Predictions of a model fitted to DFT (not calculations)

compound  method  remark  work of separation (WoS) [J/m^2]
hexagonal Ru(0001)/cubic KCl(100) junction  ML-r2SCAN+rVV10  this method failed a lab check  0.47